Q: What does ML-r2SCAN give for the Nb–K antisite pair in KNbTe2 (No. 194) (charge: 0)?
A: The site-exchange energy for two neighboring atoms is 4.24 eV.

Task: estimate the ML-r2SCAN result for the Si–Pt antisite pair in Pt3Ga2Si4 (No. 44) (charge: 0).
Answer: site-exchange energy for two neighboring atoms 1.44 eV